# Output of a DFT surrogate for possibly hypothetical materials (not calculations)

(010) Ba₂CdWO₆ surface (space group No. 14), from the bulk band edges / ML-DFT-HSE06 / ionization potential: 7.0 eV
(1̄11) TbCuW₂O₈ surface (space group No. 2), from the bulk band edges / ML-DFT-HSE06 (remark: 4f levels left out) / ionization potential: 6.5 eV
(011̄2) Cr₂(SeO₄)₃ surface (space group No. 148), from the bulk band edges / ML-DFT-HSE06 / ionization potential: 9.8 eV
(001) BaCuFeO₃ surface (space group No. 64), from the bulk band edges / ML-DFT-r2SCAN / ionization potential: 4.1 eV
(001) Ba₂GeTe₄ surface (space group No. 11), from the bulk band edges / ML-DFT-HSE06 / ionization potential: 4.0 eV
(001) Sr₂CuF₆ surface (space group No. 64), from the bulk band edges / ML-DFT-r2SCAN / ionization potential: 7.0 eV
(112̄0) MgHgS₂ surface (space group No. 160), from the bulk band edges / ML-DFT-r2SCAN / ionization potential: 6.0 eV
(100) Ba₃Pt₂O₇ surface (space group No. 139), from the bulk band edges / ML-DFT-HSE06 / ionization potential: 4.7 eV